Machine-learning estimates, not calculations

Ti3AlC2 (0001) (P6_3/mmc) grown on YSF (0001) (P6_3/mmc) | surrogate r2SCAN+rVV10 (remark: this method failed a lab check: work of separation) | work of separation (WoS): 1.52 J m⁻²
Mo (110)/Ti2N (101) (anti-rutile type) stack | surrogate r2SCAN+rVV10 (remark: this method has passed no lab check, and failed one on pairs that react) | interfacial cleavage energy: 3.79 J m⁻²
TlF3 (010) (Pnma) grown on CdZnTe2 (112) (P-4m2) [zincblende (110)] | surrogate r2SCAN+rVV10 | work of separation (WoS): 0.9 J m⁻²
Co(0001) on Sr-ended SrMoO3(001) (cubic perovskite structure) | surrogate r2SCAN+rVV10 (remark: this method has passed no lab check, and failed one on pairs that react) | interfacial cleavage energy: 1.45 J m⁻²
CrSb (10-10) (P6_3/mmc) grown on K2SnCl6 (110) (Fm-3m) | surrogate r2SCAN+rVV10 (remark: this method failed a lab check: work of separation) | work of separation (WoS): 0.66 J m⁻²
CuS (0001) (P6_3/mmc) grown on Hf3AlN (001) (Cmcm) | surrogate r2SCAN+rVV10 | work of separation (WoS): 2.95 J m⁻²
Co2AlSi2 (0001) (P-3m1) grown on AgBr (100) (Fm-3m) | surrogate r2SCAN+rVV10 (remark: this method failed a lab check: work of separation) | work of separation (WoS): 1.14 J m⁻²
Im-3m Li(100) on Fmmm Cs2P3(100) | surrogate r2SCAN+rVV10 (remark: this method failed a lab check: work of separation) | work of separation (WoS): 0.45 J m⁻²
Ru7B3 (0001) (P6_3mc) grown on WN (0001) (P-6m2) | surrogate r2SCAN+rVV10 | work of separation (WoS): 6.69 J m⁻²
Bi2O2Se (112) (I4/mmm) grown on BaI2 (101) (Pnma) | surrogate r2SCAN+rVV10 | work of separation (WoS): 0.63 J m⁻²
Cu (100) (Fm-3m) grown on BeP2 (11-1) (C2/c) | surrogate r2SCAN+rVV10 (remark: this method failed a lab check: work of separation) | work of separation (WoS): 1.91 J m⁻²
I4mm Pb2ZrTiO6(100) [perovskite (110)] on Fd-3m ZnGa2O4(110) | surrogate r2SCAN+rVV10 | work of separation (WoS): 2.66 J m⁻²
MoO2 (100) (P4_2/mnm) grown on LaCuO2 (01-12) (R-3m) | surrogate r2SCAN+rVV10 (remark: this method failed a lab check: work of separation) | work of separation (WoS): 0.8 J m⁻²
P-6m2 MoC(11-20) on P41212 TeO2(101) | surrogate r2SCAN+rVV10 (remark: this method failed a lab check: work of separation) | work of separation (WoS): 2.04 J m⁻²
SrHg (111) (Pm-3m) grown on Ru (0001) (P6_3/mmc) | surrogate r2SCAN+rVV10 | work of separation (WoS): 2.27 J m⁻²
W (110)/In2O3 (11−20) (corundum structure) stack | surrogate r2SCAN+rVV10 (remark: this method failed a lab check: a work of adhesion's change between two substrates) | interfacial cleavage energy: 3.2 J m⁻²
Nb2B3 (010) (Cmcm) grown on Ag2F (10-10) (P-3m1) | surrogate r2SCAN+rVV10 | work of separation (WoS): 3.13 J m⁻²
W2B (101) (I4/mcm) grown on Pt (111) (Fm-3m) | surrogate r2SCAN+rVV10 | work of separation (WoS): 5.33 J m⁻²
NbN (100) (Fm-3m) grown on SnSe (010) (Cmcm) | surrogate r2SCAN+rVV10 (remark: this method failed a lab check: work of separation) | work of separation (WoS): 1.22 J m⁻²
Fe (110) (Im-3m) grown on Tb2O2Te (103) (I4/mmm) | surrogate r2SCAN+rVV10 (remark: this method failed a lab check: work of separation) | work of separation (WoS): 1.77 J m⁻²
HfSi (001) (Pnma) grown on AlF3 (10-14) (R-3c) | surrogate r2SCAN+rVV10 (remark: this method failed a lab check: work of separation) | work of separation (WoS): 0.73 J m⁻²
SrTl (110) (Pm-3m) grown on La2Si2O7 (011) (P2_1/c) | surrogate r2SCAN+rVV10 (remark: this method failed a lab check: work of separation) | work of separation (WoS): 1.39 J m⁻²
Re (10-10) (P6_3/mmc) grown on La4O4Se3 (100) (Amm2) | surrogate r2SCAN+rVV10 (remark: this method failed a lab check: work of separation) | work of separation (WoS): 1.3 J m⁻²
Ca(111) on Mo2N(001) (anti-anatase structure) | surrogate r2SCAN+rVV10 (remark: this method has passed no lab check, and failed one on pairs that react) | interfacial cleavage energy: 1.83 J m⁻²